Estimates, from a fitted model

For each compound: ML-estimated fundamental gap [eV]; ML-estimated compression modulus [GPa]; ML-estimated Debye temperature Θ_D [K]; ML-estimated enthalpy of formation [eV/atom]
monoclinic CdTa2V2O11 (Cm) = 2.58 90 358 -2.57
Rb0.08Na0.92SbP2S6 = 2.54 20 211 -0.54
Ba2H14Br4O15 = 4.94 25 243 -0.83
LiZrBiS4 = 1.42 44 245 -1.21
H2Si6O13 = 8.17 52 579 -2.80
CsYGeS4 = 3.26 25 211 -1.51
CuCd0.04Hg0.96C4N4 = 3.92 32 159 0.43
tetragonal Cu1.58SnCdS4Ag0.42 (I-4) = 1.34 63 254 -0.51